Task: estimate the ML-r²SCAN result for Cu6Au5In (space group Cmmm).
Answer: phonon-limited resistivity at 300 K 5.2 μΩ cm

Task: estimate the ML-PBEsol+SOC result for tetragonal GaSr5Mg (space group P4/mmm, no. 123).
Answer: phonon-limited resistivity at 300 K 61 μΩ cm

Task: estimate the ML-r²SCAN result for tetragonal In3ScNd2Sb6 (space group P4mm, no. 99).
Answer: phonon-limited resistivity at 300 K 33.7 μΩ cm

Q: What does ML-r²SCAN give for Ni2Ge (space group Pnma)?
A: The phonon-limited resistivity at 300 K is 21.1 μΩ cm.